Surrogate-model predictions

cubic RuAl (100)/orthorhombic Fe3C (010) junction / ML-predicted r²SCAN+rVV10 / work of separation: 5.4 J/m²
I4122 CdAs2(100) on P2/c InTaO4(010) / ML-predicted r²SCAN+rVV10 / work of separation: 0.8 J/m²
tetragonal MnPd (001)/cubic Si (100) junction / ML-predicted r²SCAN+rVV10 (remark: this method failed a lab check: work of separation) / work of separation: 4.1 J/m²
P4/mbm Ta3B2(100) on Pmc21 ScAlN2(100) [wurtzite (11-20)] / ML-predicted r²SCAN+rVV10 (remark: this method failed a lab check: work of separation) / work of separation: 2.6 J/m²
cubic MgAg (100)/monoclinic MoO2 (010) junction / ML-predicted r²SCAN+rVV10 / work of separation: 2 J/m²
orthorhombic BaPd (010)/rutile RuO2 (110) junction / ML-predicted r²SCAN+rVV10 / work of separation: 2.3 J/m²
monoclinic SrGa4O7 (100)/zircon-type HfSiO4 (110) junction / ML-predicted r²SCAN+rVV10 / work of separation: 1.3 J/m²
δ-Ni2Si (001)/tetragonal ZrO2 (100) junction / ML-predicted r²SCAN+rVV10 (remark: this method failed a lab check: work of separation) / work of separation: 1.7 J/m²
fcc Rh (100)/Pu2C3-type Y2C3 (100) junction / ML-predicted r²SCAN+rVV10 / work of separation: 3.6 J/m²
cubic Ti2C (100)/cubic Cu3Au (100) junction / ML-predicted r²SCAN+rVV10 / work of separation: 3.2 J/m²
trigonal PtSe2 (0001)/GaSe (0001) (P6_3/mmc) junction / ML-predicted r²SCAN+rVV10 (remark: this method failed a lab check: work of separation) / work of separation: 0.3 J/m²
P-3m1 PtTe2(0001) on I4/mcm Fe2B(101) / ML-predicted r²SCAN+rVV10 / work of separation: 1.5 J/m²
Rh(111) on MgB2(10−11) (aluminium diboride structure) / ML-predicted r²SCAN+rVV10 (remark: this method has passed no lab check, and failed one on pairs that react) / work of separation: 4.2 J/m²
I4/mcm Ba3SiO5(001) on Immm LiC(011) / ML-predicted r²SCAN+rVV10 / work of separation: 0.6 J/m²
Cmc21 Ca3Ti2O7(100) on P63/mmc CuScO2(11-20) / ML-predicted r²SCAN+rVV10 / work of separation: 1.6 J/m²
hexagonal CaIn2P2 (0001)/rhombohedral RbDyO2 (0001) junction / ML-predicted r²SCAN+rVV10 / work of separation: 0.4 J/m²
orthorhombic Sr3Sn2O7 (100)/cubic AlAs (100) junction / ML-predicted r²SCAN+rVV10 / work of separation: 1.5 J/m²
cubic KMgF3 (100)/cubic BaZrO3 (100) junction / ML-predicted r²SCAN+rVV10 / work of separation: 0.8 J/m²
tetragonal Pb2ZrTiO6 (100) [perovskite (110)]/rhombohedral BaTiO3 (11-20) junction / ML-predicted r²SCAN+rVV10 / work of separation: 2.8 J/m²
V-terminated V2AlC (0001) with a Ca (001) overlayer / ML-predicted r²SCAN+rVV10 (remark: this method has passed no lab check, and failed one on pairs that react) / work of separation: 2.1 J/m²
tetragonal PaAs2 (001)/trirutile MgSb2O6 (001) junction / ML-predicted r²SCAN+rVV10 (remark: this method failed a lab check: work of separation) / work of separation: 3.1 J/m²
fcc Co (111)/columbite MgNb2O6 (100) junction / ML-predicted r²SCAN+rVV10 (remark: this method failed a lab check: work of separation) / work of separation: 0.7 J/m²
P4/mmm MnPt(110) on I4/mcm W2B(101) / ML-predicted r²SCAN+rVV10 / work of separation: 4.3 J/m²
orthorhombic Ni2Ge (101)/hexagonal PbI2 (0001) junction / ML-predicted r²SCAN+rVV10 (remark: this method failed a lab check: work of separation) / work of separation: 0.5 J/m²